# Predictions of a model fitted to DFT for known or invented materials (not calculations)

[ML-r2SCAN+rVV10] Ag (111)/zircon-structured YPO₄ (100): interlayer distance at the interface = 2.23 Å
[ML-HSEsol] GeTe2 in I-42d: estimated direct band gap = 1.39 eV
[ML-r2SCAN] K3NaCe2F9 in P-3m1: resistivity–mean free path product along the best axis = 131 ×10⁻¹⁶ Ω m²
[ML-r2SCAN with spin–orbit coupling] monoclinic BaGe(SbO₄)₂ in C2/m: conduction-band spin-splitting coefficient α = 0.0000 eV Å
[ML-r2SCAN] BiMgS2Cl in C2/m: estimated direct band gap = 2.70 eV
[ML-r2SCAN] GdSeF in P-4m2: zero-point energy = 32.5 meV atom⁻¹
[ML-r2SCAN] cubic Zn₃CN₃ in I-43m: magnetic moment per atom = 0.000 μB per atom
[ML-DD-RSH-CAM] Ca2ThSi8O20 in I422, Nb on Th's site (remark: further charges may be stable): (-1/0) charge transition level below the CBM = 1.33 eV
[ML-r2SCAN] monoclinic CoPdSi₂ in P2₁: magnetic moment per atom = 0.001 μB per atom
[ML-r2SCAN+U+rVV10] rhombohedral Co₂ZrTiO₆ in R3: maximum local magnetic moment = 2.55 μ_B
[ML-r2SCAN] Ra2LaSbO6 in P21, at 300 K: heat-carrier mean free path (median) = 3.53 nm
[ML-r2SCAN] Ba3NiNb2O9 in P63/mmc: rate of change of the band gap with pressure = -13 meV/GPa
[ML-r2SCAN] triclinic Na₃La₂Tm₅S₁₂ in P-1 (remark: 4f moments left out): magnetic moment per atom = 0.000 μB per atom
[ML-r2SCAN] monoclinic RbLiCl₂O₈ in C2/c, at 300 K: ω at 90% κph accumulation = 181 cm-1
[ML-GW (G0W0 from r2SCAN)] monoclinic RbScS₂ in Pc: estimated band gap with SOC = 3.54 eV
[ML-r2SCAN] monoclinic CaWS₄ in P2₁/c: frequency ω of the strongest infrared-active mode = 405 cm-1
[ML-r2SCAN with spin–orbit coupling] tetragonal MgBe₆C₂N₂ in I4/mmm: valence-band spin splitting = 0.00 meV
[ML-r2SCAN+rVV10] orthorhombic ScCr₃As₃ in Imm2: Fermi-level density of states = 0.337 per eV per atom
[ML-r2SCAN shifted to the HSE06 gap] rhombohedral BaLa₂NbN₄F in R3m: limiting efficiency of a 0.5-micrometre-thick solar cell based on the direct absorption spectrum = 5.6 %
[ML-r2SCAN+rVV10 with HSE06 band edges] I4/m Hf₅Te₄ (110)/R-3m Sb₂Te₃ (0001) interface (remark: this method failed a lab check): φBp = 0.45 eV
[ML-r2SCAN] cubic Mg₃BaIn in Pm-3m: energy of the lowest plasmon mode = 9.8 eV
[ML-r2SCAN] monoclinic Ta₈NiAu₂ in C2/m: magnetic moment per atom = 0.000 μB per atom
[ML-r2SCAN] orthorhombic BaSrNb₂O₇ in Immm: infrared intensity IIR of the strongest IR-active phonon = 3471 km/mol
[ML-r2SCAN] orthorhombic BaZn₃Ru₂O₈ in Iba2: smallest principal plasma frequency = 0.26 eV